Rough figures, taken from calculations and perturbed at random

crystal, symmetry, case, method, remark, result
ZrO2, P21/c, "interstitial As atoms in the -1 charge state, monoclinic", approximate HSE06, -, kinetic barrier to long-range diffusion (within the (1 0 0) plane) 1.46 eV
Si, -, "Ga_Si–V_Si pair [-1], diamond-cubic, unpaired electrons: 2", approximate HSE06, -, migration barrier (in all three dimensions) 0.98 eV
SnO2, P42/mnm, "Cu migration by the interstitial mechanism, rutile, charge +2, unpaired electrons: 1", approximate r2SCAN, -, rate-limiting migration barrier (along [0 0 1]) 0.45 eV
InP, F-43m, "Pd_i [0], zinc-blende", approximate r2SCAN, -, kinetic barrier to long-range diffusion (in all three dimensions) 0.67 eV
InGaAs2, P-4m2, "interstitial Cl diffusion, ordered zinc-blende, charge -1", approximate r2SCAN, "The lowest form's or the saddle's largest moves, in the smaller cell and then in HSE06, add up to over 0.8 Å, so HSE06's value is less sure", energy barrier for diffusion (excluding formation) (within the (0 0 1) plane) 1.02 eV
tetragonal SrTiO3, -, "diffusing Cu interstitials with charge +2, unpaired electrons: 1", approximate HSE06, -, rate-limiting migration barrier (in all three dimensions) 2.04 eV
Ge, Fd-3m, "As interstitial [0], diamond-cubic, unpaired electrons: 1", approximate HSE06, -, migration energy (in all three dimensions) 0.15 eV
SiO2, -, "Br in interstitial configuration in charge state -1, α-quartz", approximate r2SCAN, "The lowest form's or the saddle's largest moves, in the smaller cell and then in HSE06, add up to over 0.8 Å, so HSE06's value is less sure", migration barrier (along [0 0 1]) 0.49 eV
TiO2, -, "mobile interstitial Ag carrying total charge +1, rutile", approximate r2SCAN, -, energy barrier for diffusion (excluding formation) (along [0 0 1]) 0.35 eV
LiTaO3, -, "Mo(i) with charge +6, rhombohedral", approximate r2SCAN, "In r2SCAN the search met a form with two or more host atoms on other elements' sites, 2.7 eV under the path's top; The lowest form's or the saddle's largest moves, in the smaller cell and then in HSE06, add up to over 0.8 Å, so HSE06's value is less sure", long-range migration barrier (within the (0 0 1) plane) 3.79 eV
GaAs, -, "interstitially diffusing Mn carrying total charge +2, zinc-blende, unpaired electrons: 5", approximate r2SCAN, -, long-range migration barrier (in all three dimensions) 0.14 eV
GaSb, F-43m, "indium hopping via vacancies, zinc-blende, on Ga's site, paired with a vacancy of Ga, charge -3", approximate r2SCAN, -, migration barrier (in all three dimensions) 2.04 eV